Crystal & Space group & Case & Functional & Remark & Result \\
\hline
(001) Mn2Nb2O7 surface & #4 & - & ML-r²SCAN+rVV10 & - & ionization potential 5.75 eV \\
(001) LaMgCo2 surface & #51 & - & an ML model of the study of adsorption in HSE06+D4 (starting from r²SCAN's structures) & - & adsorption energy of CO by HSE06+D4 -1.39 eV \\
Sc3W & #225 & - & ML-DFT (PBEsol) & - & bulk modulus 85 GPa \\
Ba4PtZn3 & Pmm2 & - & ML-r2SCAN meta-GGA & - & plasma frequency 2.75 eV \\
In0.375Al0.625P/Hg0.3125Zn0.375Mg0.3125S0.6875Se0.3125, (001) orientation, at the in-plane lattice constant of GaAs & - & - & ML-HSE06 + spin-orbit coupling & this method failed a lab check & electron barrier from the first layer into the second -0.58 eV \\
a-Ta2O5–Al2O3–SiO2 (40.7 mol% Ta2O5, 36.3 mol% Al2O3, 23 mol% SiO2) & - & - & an ML model of a learned potential & - & density 5.01 g/cm³ \\
SrZn3S2O2 & #2 & hydrogen in an interstitial position (H_i) & an ML model of the study of a defect (r²SCAN+rVV10, against HSE06's band edges) & further charges may be stable & defect's formation energy in mid-gap, under the growth that favours it 0.89 eV \\
SrLa3Fe & Imma & - & ML-r2SCAN meta-GGA & - & plasma frequency 2.14 eV \\
BaZr2S5 & #186 & - & ML-r²SCANh & - & electronic permittivity 6.71 \\
TiCr2Sn6 & C222 & - & ML-r2SCAN meta-GGA & - & estimated band gap 0.00 eV \\
Mg7Zn9Ga6Ag2 & #164 & - & ML-r2SCAN meta-GGA & - & shear modulus 26.1 GPa \\
(110) NaBiTeS surface & #216 & - & ML-r²SCAN+rVV10 & - & ionization potential 4.97 eV \\
amorphous Sb78Y14La8 oxide & - & - & ML-HSE06 hybrid DFT & a learned potential made the glass & estimated gap with tail states 3.75 eV \\
Ca2ScAlCo2S8 & #7 & - & ML-r²SCAN and r²SCAN+rVV10 & - & static permittivity 14.6 \\
Li2Y9Ti3AgS21 & R3m & - & ML-r2SCAN meta-GGA & without LO-TO splitting & top optical phonon 396 cm⁻¹ \\
Al4Si3Ge2B6O25 & #15 & - & ML-r2SCAN meta-GGA & - & mean electron mass 0.67 electron masses \\